Co3MnNa3O8 in #166 by ML-r2SCAN+U shifted to the HSE06 gap → predicted absorption onset energy minus bandgap 0.266 eV
VAl5SbS7 in #8 by ML-r2SCAN+rVV10 shifted to the HSE06 gap → predicted absorption onset energy minus bandgap 0.180 eV